These calculated values have been blurred a little, so none is exact

ZB GaAs, As replacing a Ga atom next to Sn substituting for Ga by approximate HSE06 -> +3/+2 level relative to the VBM 0.58 eV
wurtzite GaN (P63mc), Ca_Ga substitutional defect directly beside an interstitial F atom by approximate HSE06 (remark: Ca_Ga–F_i can rearrange into a lower defect) -> -1/-2 level, VBM-referenced 1.3 eV
2H-WSe2 (P63/mmc), Cl on Se's site next to Cl on Se's site by approximate HSE06 -> (0/-1) level measured from the valence band maximum 0.6 eV
wurtzite AlN (P63mc), N_i interstitial beside an extra, interstitial N atom by approximate HSE06 (remark: the host may rearrange around N_i–N_i(-4); N_i–N_i(-4) may not be converged; N_i–N_i(-6) is lower with its parts further apart; the host may rearrange around N_i–N_i(-6); N_i–N_i(-6) may not be converged; at or just beyond a band edge in HSE06) -> position of the -4/-6 level above the VBM 5.69 eV